Output of a DFT surrogate for real and hypothetical materials (not simulated directly)

- orthorhombic LaSrSiN3 (#64): ML-DD-r2SCANH with spin-orbit coupling estimated band gap 3.19 eV
- monoclinic Pt2BaO5 (#15): ML-HSE06 estimated band gap 2.21 eV